Learned estimates of DFT results for materials that may not exist (not simulated directly):

| crystal | symmetry | method | wavelength of the dip in reflectivity [nm] |
|---|---|---|---|
| rock-salt plutonium monosulfide | - | ML-r2SCAN+rVV10 | 431 |
| In1 Nb2 Sr3 | P4/mmm | ML-r2SCAN meta-GGA | 474 |
| Al1 Sb3 Zr5 | P6<sub>3</sub>/mcm | ML-r2SCAN meta-GGA | 411 |
| Ca2IrZn3 | P63/mmc | ML-r2SCAN meta-GGA | 541 |
| Au3 C7 Ge3 Hf2 V12 | P-6m2 | ML-r2SCAN meta-GGA | 453 |
| Mn1 Ni7 | Im-3m | ML-r2SCAN meta-GGA | 529 |
| Cu3 Mn2 Pd2 | C2/m | ML-r2SCAN meta-GGA | 550 |
| Ca1 Co1 Y4 | Pmma | ML-r2SCAN meta-GGA | 544 |
| Al3 Mg3 Sn2 | Cmcm | ML-r2SCAN meta-GGA | 632 |
| Bi1 Cu3 Ga1 | Cmcm | ML-r2SCAN meta-GGA | 485 |
| Fe2 Ru1 Zr3 | P4/mmm | ML-r2SCAN meta-GGA | 479 |
| NbBaRu2 | Fm-3m | ML-r2SCAN meta-GGA | 505 |
| As1 Mg1 Sc2 | Fm-3m | ML-r2SCAN meta-GGA | 511 |
| Mg2 Si5 Y1 | Immm | ML-r2SCAN meta-GGA | 468 |
| Ag5 Bi6 Si1 | C2/m | ML-r2SCAN+rVV10 | 509 |
| Pd1 Rh6 Sn5 Zn3 | R-3m | ML-r2SCAN meta-GGA | 453 |
| MgNiIn2 | Cmcm | ML-r2SCAN meta-GGA | 633 |
| Ca4La3Bi2Pd27 | P4/mmm | ML-r2SCAN meta-GGA | 597 |
| Au2 Ga7 La3 Mg2 Pd9 | I4mm | ML-r2SCAN meta-GGA | 423 |
| Ir2 Ni3 Zn1 | P6/mmm | ML-r2SCAN meta-GGA | 520 |
| B1 Ir1 Rh2 Zr1 | P4/mmm | ML-r2SCAN meta-GGA | 648 |
| Co1 Ru2 Sc1 Si2 | P6/mmm | ML-r2SCAN meta-GGA | 484 |
| La3 Sc4 W1 | Pmmm | ML-r2SCAN meta-GGA | 524 |
| Co6 Cu1 Ti5 | Immm | ML-r2SCAN meta-GGA | 595 |
| Al3 Cu12 Zn1 | P4/mmm | ML-r2SCAN meta-GGA | 508 |
| Sc2 Se3 Sr1 | P-3m1 | ML-r2SCAN+rVV10 | 480 |
| Al2 In1 La1 Pd3 Ti5 | R3 | ML-r2SCAN meta-GGA | 482 |
| Cu1 Li2 Sn1 | F-43m | ML-r2SCAN meta-GGA | 542 |
| Ag2 Ca1 La1 N2 | P-4m2 | ML-r2SCAN meta-GGA | 550 |
| C1 Mg1 Sn1 Tm2 | P4/mmm | ML-r2SCAN meta-GGA | 524 |
| In2 Mg3 Sc4 Zn2 | P-3m1 | ML-r2SCAN meta-GGA | 455 |
| Ru2 Tm1 | Pmc2<sub>1</sub> | ML-r2SCAN meta-GGA | 496 |